ML estimates (not first-principles results):

Compound & Functional & Remark & Work of separation [J/m²] \\
\hline
film of MoSi$_{2}$(110) (I4/mmm) on InS(010) (Pnnm) & ML-r2SCAN+rVV10 & this method failed a lab check & 1.6 \\
film of Al(111) (Fm$\bar{3}$m) on CuGaS$_{2}$(110) (I$\bar{4}$2d) & ML-r2SCAN+rVV10 & this method failed a lab check & 0.9 \\
film of Ag(111) (Fm$\bar{3}$m) on ZnGa$_{2}$O$_{4}$(100) (Fd$\bar{3}$m) & ML-r2SCAN+rVV10 & this method failed a lab check & 1.1 \\
film of SmSF(001) (P4/nmm) on PrAlO$_{3}$(01$\bar{1}$2) (R$\bar{3}$c), fit 3 & ML-r2SCAN+rVV10 & this method failed a lab check & 1.1 \\
film of CaZrO$_{3}$(001) (Pnma) on Sr$_{4}$P$_{2}$O(001) (I4/mmm) & ML-r2SCAN+rVV10 & this method failed a lab check & 0.9 \\
C2/c CaGa4O7(20-1) on Fd-3m Si(111) & ML-r2SCAN+rVV10 & this method failed a lab check & 2.2 \\
film of SiGe(110) (F$\bar{4}$3m) on BaSnO$_{3}$(100) (Pm$\bar{3}$m), fit 2 & ML-r2SCAN+rVV10 & this method failed a lab check & 1.9 \\
film of CaCN$_{2}$(11$\bar{2}$0) (R$\bar{3}$m) on BAsO$_{4}$(100) (I$\bar{4}$), fit 2 & ML-r2SCAN+rVV10 & this method failed a lab check & 0.6 \\